Ti–Te–Se–S glass (27 at.% Ti, 40 at.% Te, 21 at.% Se and 12 at.% S) by ML-DFT-r2SCAN (remark: a learned potential made the glass) → DC dielectric constant 24.9
amorphous Si63Y25Al12 oxynitride with 32% N by ML-DFT-r2SCAN (remark: a learned potential made the glass) → DC dielectric constant 9.7
Si-Sr-O-N glass (cation ratio Si:Sr = 93:7, N/(N+O) = 0.3) by ML-DFT-r2SCAN (remark: a learned potential made the glass) → DC dielectric constant 5.92
zinc lanthanum oxide glass (La/(Zn+La) = 0.23) by ML-DFT-r2SCAN (remark: a learned potential made the glass) → DC dielectric constant 16.1